ML-r2SCAN+rVV10 gives Fm-3m Pt(110) on P4132 Ta3Al2C(110) (remark: this method failed a lab check) a work of separation of 5.87 J/m².

ML-r2SCAN+rVV10 predicts that Mn5Ge3(0001) (P6_3/mcm)/GeSb2Te4(0001) (R-3m) (remark: this method failed a lab check) has a work of separation of 1.22 J/m².

ML-r2SCAN+rVV10 predicts that NbIr3(100) (Pm-3m)/CuAlS2(101) (I-42d) (remark: this method failed a lab check) has a work of separation of 2.39 J/m².

ML-r2SCAN+rVV10 gives Cu(111) (Fm-3m)/Y3Ge5(011) (Fdd2) (remark: this method failed a lab check) a work of separation of 2.26 J/m².

ML-r2SCAN+rVV10 predicts that Pb2O3(10-1) (P2_1/c)/Ge(110) (Fd-3m), lattice match 4 (remark: this method failed a lab check) has a work of separation of 2.25 J/m².

ML-r2SCAN+rVV10 predicts that As2Te3(100) (C2/m)/Pt2Ge(10-10) (P-62m) (remark: this method failed a lab check) has a work of separation of 1.28 J/m².

ML-r2SCAN+rVV10 predicts that Sr3SiO(010) (Pnma)/ZnTe(110) (F-43m) (remark: this method failed a lab check) has a work of separation of 1.14 J/m².

ML-r2SCAN+rVV10 predicts that Zr2InN(0001) (P6_3/mmc)/AlInP2(112) (P-4m2) [zincblende (110)], lattice match 3 (remark: this method failed a lab check) has a work of separation of 2.97 J/m².

ML-r2SCAN+rVV10 predicts that LaS(100) (Fm-3m)/BaTiO3(100) (Amm2) (remark: this method failed a lab check) has a work of separation of 1.78 J/m².

ML-r2SCAN+rVV10 gives PbTiO3(100) (P4mm)/MnAl(001) (P4/mmm) (remark: this method failed a lab check) a work of separation of 2.50 J/m².

ML-r2SCAN+rVV10 predicts that AuSn(0001) (P6_3/mmc)/GeTe(111) (Fm-3m) (remark: this method failed a lab check) has a work of separation of 1.13 J/m².

ML-r2SCAN+rVV10 gives I4/mcm Hf2Si(001) on Pmna PdP2O6(010), fit 2 (remark: this method failed a lab check) a work of separation of 2.83 J/m².

ML-r2SCAN+rVV10 predicts that ZrRh3(100) (Pm-3m)/TiC(100) (Fm-3m) (remark: this method failed a lab check) has a work of separation of 3.78 J/m².

ML-r2SCAN+rVV10 gives PtS2(0001) (P-3m1)/Ba2BiSbO6(10-14) (R-3) (remark: this method failed a lab check) a work of separation of 0.33 J/m².

ML-r2SCAN+rVV10 predicts that Pm-3n V3Sb(100) on Pm-3m TiIr3(110) (remark: this method failed a lab check) has a work of separation of 5.51 J/m².

ML-r2SCAN+rVV10 predicts that PtAl(111) (P2_13)/Si(110) (Fd-3m) (remark: this method failed a lab check) has a work of separation of 3.12 J/m².

ML-r2SCAN+rVV10 gives Cu2ZnGeS4(110) (I-42m)/YScO3(100) (Pnma) (remark: this method failed a lab check) a work of separation of 0.97 J/m².

ML-r2SCAN+rVV10 gives P63/mmc VP(10-10) on C2/m Lu2Si2O7(110) (remark: this method failed a lab check) a work of separation of 0.68 J/m².

ML-r2SCAN+rVV10 predicts that TaSe3(001) (P2_1/m)/CoAsS(010) (Pca2_1) (remark: this method failed a lab check) has a work of separation of 0.47 J/m².

ML-r2SCAN+rVV10 predicts that Cu2HgGeS4(110) (I-42m)/Ag2SiS3(010) (Cc) (remark: this method failed a lab check) has a work of separation of 0.71 J/m².

ML-r2SCAN+rVV10 gives Al(111) (Fm-3m)/InSb(110) (F-43m) (remark: this method failed a lab check) a work of separation of 0.79 J/m².

ML-r2SCAN+rVV10 gives Ag(111) (Fm-3m)/TmNiSb(100) (F-43m) (remark: this method failed a lab check) a work of separation of 1.89 J/m².

ML-r2SCAN+rVV10 gives Ba2ZnAs2(010) (Ibam)/TiC(100) (Fm-3m), lattice match 2 (remark: this method failed a lab check) a work of separation of 0.76 J/m².

ML-r2SCAN+rVV10 predicts that Fm-3m ThO2(111) on Fm-3m SrO(100) (remark: this method failed a lab check) has a work of separation of 0.71 J/m².